At the ML-r2SCAN+rVV10 with HSE06 band edges level, rhombohedral germanium telluride (11-20) deposited on YCuO2(11-20), lattice match 2 shows a valence-band edge of GeTe above that of YCuO2 of 1.70 eV.